Estimates, from a fitted model

# ML-estimated average atomic volume [Å³]; ML-estimated formation enthalpy [eV/atom]; ML-estimated Debye temperature [K]; ML-estimated melting point [K]; ML-estimated bulk modulus [GPa]
RuNaBa2O6 = 14.26 -2.1 335 1510 90
Mn3H8C6V2O10 = 11.06 -1.2 374 863 44
Tl0.56K3.44PbCl6 = 30.6 -1.8 167 771 17
Ta2Sc3Eu2Li3O14 = 11.54 -3.4 467 2030 130
V2Sr3O6 = 13.18 -2.9 447 2085 130
BaSr2Si2NiO8 = 13.46 -3.0 454 1978 100
Ba2I5Nb3O7 = 23.5 -2.3 192 1231 34
YIO = 24.0 -3.0 223 1705 38